Fe2Ir3Zn in P21/c by ML-DFT-PBEsol => intrinsic resistivity at 300 K 30.7 μΩ cm
U7Co2Ni42Ge29 in P-6m2 by ML-DFT-r2SCAN => intrinsic resistivity at 300 K 94 μΩ cm
Y4RuIn2 in C2/m by ML-DFT-r2SCAN => intrinsic resistivity at 300 K 104 μΩ cm
Ti8TlS4 in C2/m by ML-DFT-r2SCAN => intrinsic resistivity at 300 K 134 μΩ cm
Ta4NbMn5 in P4/mmm by ML-DFT-r2SCAN => intrinsic resistivity at 300 K 11.3 μΩ cm
PrFeAu in P4/nmm by ML-DFT-PBEsol => intrinsic resistivity at 300 K 56 μΩ cm
Mg3Al12ReIr13 in Pmm2 by ML-DFT-r2SCAN => intrinsic resistivity at 300 K 9.1 μΩ cm
KPd3Te4 in Fmm2 by ML-DFT-r2SCAN => intrinsic resistivity at 300 K 111 μΩ cm